Surrogate-model predictions

{"formula": "polar orthorhombic HfO2", "case": "La on Hf's site next to a vacancy of Hf", "xc": "surrogate HSE06", "remark": "shallow levels aren't counted", "E(-2/-3) − E_VBM [eV]": 1.99}
{"formula": "alpha-Al2O3", "sg": "R-3c", "case": "one P atom in place of a host Al atom next to one O atom in an interstitial position", "xc": "ML-estimated HSE06", "remark": "shallow levels aren't counted", "position of the +2/0 level above the VBM [eV]": 2.93}
{"formula": "beta-Ga2O3", "case": "Mo_Ga substitution beside Al on the Ga site", "xc": "estimated HSE06", "remark": "shallow levels aren't counted", "location of ε(+3/+2) above the valence band edge [eV]": 1.32}
{"formula": "baddeleyite (ZrO2)", "case": "Sc substituting for Zr and Te on the O sublattice on neighbouring sites", "xc": "ML-predicted HSE06", "remark": "shallow levels aren't counted", "+5/+3 ionization level above the VBM [eV]": 0.87}
{"formula": "β-SiC", "case": "complex of K substituting for C and substitutional S on the C site at nearest-neighbour separation", "xc": "surrogate HSE06", "remark": "shallow levels aren't counted", "+3/+2 ionization level above the VBM [eV]": 0.47}
{"formula": "wurtzite GaN", "case": "Ba on Ga's site next to interstitial Mn", "xc": "estimated HSE06", "remark": "shallow levels aren't counted", "transition level above valence band (0/-1) [eV]": 2.92}
{"formula": "α-quartz SiO2", "case": "Be on Si's site next to Li on Si's site", "xc": "surrogate HSE06", "remark": "shallow levels aren't counted", "ε(-4/-5) − E_V [eV]": 5.56}